Estimates for ideal, clean interfaces

surrogate r2SCAN+rVV10 gives cubic Ba3SnO(110) on a half-Heusler YNiSb(110) substrate (remark: this method failed a lab check: work of separation) a work of separation of 1.03 J/m².

surrogate r2SCAN+rVV10 gives monoclinic Pt5Se4(001) on a B2 ErMg(110) substrate a work of separation of 3.1 J/m².

surrogate r2SCAN+rVV10 gives Fm-3m Al(111) on I4/mcm Ni2B(211) a work of separation of 3.85 J/m².

surrogate r2SCAN+rVV10 predicts that cubic BP(110) on a monoclinic Pb2O3(100) substrate has a work of separation of 0.49 J/m².